# Surrogate-model predictions for possibly hypothetical materials (not simulated directly)

monoclinic barium fluoroberyllate [P2_1/c], (100) slab, from the bulk band edges / ML-HSE06 / ionization potential: 9.27 eV